Reminder to self: ML-estimated linear thermal expansion coefficient of Cr<sub>2</sub>BaP<sub>2</sub>O<sub>7</sub> = 14 10⁻⁶/K.
RbS<sub>4</sub>? ML-estimated linear thermal expansion coefficient is 29.3 10⁻⁶/K.